Surrogate-model predictions

Crystal; Space group; System; Theory; Result
HfZrO4; Pc; interstitial N with charge -1, ordered ferroelectric; ML-estimated r2SCAN; energy barrier for diffusion (excluding formation) 0.89 eV
CdTe; -; Ta atom at an interstitial site [+2], zinc-blende; ML-r2SCAN; rate-limiting migration barrier 1.2 eV